Rough figures, taken from calculations and perturbed at random.

For Hf on In's site next to interstitial F in InGaZnO4 (P2/m, an ordered alloy) (remark: Hf_In–F_i can rearrange into a lower defect; F_i can rearrange into a lower defect), the E_bind (Fermi energy at mid-gap, positive = bound) expected from approximate DFT-HSE06 is -0.01 eV.
Next is a TiAl2 contact to H-terminated diamond (111) (remark: this method failed its lab check), where approximate r²SCAN with HSE06 band edges puts the φBp at 0.91 eV.
Going by approximate DFT-HSE06, the E(solute in Si) − E(solute in Si0.75Ge0.25) for F as an interstitial at the interface of Si on Si0.75Ge0.25(001) (1.66×10¹⁴ per cm²) (remark: the alloy is an ordered stand-in) should be about -0.03 eV.
Approximate r²SCAN+rVV10 with HSE06 band edges | 1L-Mo0.5W0.5S2/1L-WS2 | conduction-band offset (Mo0.5W0.5S2 minus WS2) | about -0.47 eV
For the conduction-band offset (BiTeBr minus SnSe2) of 1L-BiTeBr/1L-SnSe2, approximate r²SCAN+rVV10 with HSE06 band edges yields about -0.52 eV.
At the approximate HSE06 with spin–orbit coupling level, the conduction-band offset (In0.5625Ga0.4375As0.1875P0.8125 minus GaAs0.4375P0.5625) for GaAs0.4375P0.5625/In0.5625Ga0.4375As0.1875P0.8125 on GaAs(001) is -0.47 eV.
According to approximate DFT-HSE06, the E_bind (Al_Zr^-1 + V_O^+1 → (Al_Zr–V_O)^0, positive = bound) for the vacancy–Al complex (V_O–Al_Zr) in ordered Hf0.5Zr0.5O2 (Pc, ordered mixed crystal) equals 0.65 eV.
Checked the approximate DFT-r2SCAN energy on the substitutional site in the first atomic layer of Si relative to the main interface site for bismuth substituted for germanium or silicon at the interface of Ge grown on Si(111) (1.95×10¹⁴ atoms/cm²) and got 0.0 eV.
For diffusion of the Zn_Al-V_Al complex in aluminum nitride (P6_3mc, wurtzite, q=-4) (remark: The guest and the vacancy have formal charges of one sign, so they may repel, and be kept together only by the definition), approximate DFT-HSE06 gives the Em in the (0 0 1) plane as about 2.57 eV.
Note that the approximate r²SCAN+rVV10 with HSE06 band edges φBp for CaGa4O7 (20-1) (C2/c) covered by WB2 (0001) (P6_3/mmc) (remark: this method failed a lab check: a barrier's change between two metals on one substrate) is about 3.5 eV.
The approximate DFT-r2SCAN prediction for the Ea for diffusion of diffusion of the Mo_Cu-V_Cu complex in copper (Fm-3m, fcc) is 2.3 eV.
